Estimated by a model fitted to DFT

[surrogate hybrid DFT (HSE06)] 4H-CSi in P6_3mc, complex formed by the potassium interstitial and a substitutional titanium impurity at the silicon site: pairing energy for Ti_{Si}⁻¹ + K_{i}⁺¹ ⇌ (Ti_{Si}-K_{i})⁰ (energy cost of separating the pair) = 0.96 eV
[ML-predicted hybrid DFT (HSE06)] baddeleyite-type HfO2, complex formed by a substitutional nitrogen impurity at the oxygen site and a substitutional arsenic impurity at the hafnium site (remark: shallow levels aren't counted): E(+6/+5) - E_VBM = 0.27 eV